Calculated results with some random noise added

Formula  Space group  System  Theory  Remark  Result
alpha-quartz silica  P3₂21  C incorporated on the Si sublattice neighboring a Si vacancy  approximate HSE06  C_Si–v_Si(0) may not be converged; the host may rearrange around C_Si–v_Si(-1); C_Si–v_Si can rearrange into a lower defect  (0/-1) acceptor level below the conduction band 3.73 eV
HfO2  Pca21  Al on Hf's site next to Sc on Hf's site  approximate HSE06  the host may rearrange around Al_Hf–Sc_Hf(0)  (0/-2) transition level below the conduction band 4.56 eV